Properties predicted by machine learning (not calculations):

Task: estimate the ML-DFT (r2SCAN) result for monoclinic Au$_4$Ir$_8$P$_7$ in P2$_1$/m, No. 11.
Answer: mean imaginary part of the interband dielectric function from 800 to 2500 nm 27

Task: estimate the ML-r2SCAN+rVV10 and r2SCAN result for monoclinic CdBeTeSe in Cc, No. 9.
Answer: h⁺ polaron binding energy 20 meV

Q: What does ML-DFT (r2SCAN) give for Yb2(CN2)3 in R-3c?
A: The hydrostatic pressure coefficient of the energy gap is 17 meV/GPa.

Q: What does ML-DFT (r2SCAN) give for tetragonal Ga$_2$RuIr$_9$ in P4/mmm, No. 123?
A: The imaginary part of the dielectric constant due to interband transitions at 1 eV is 73.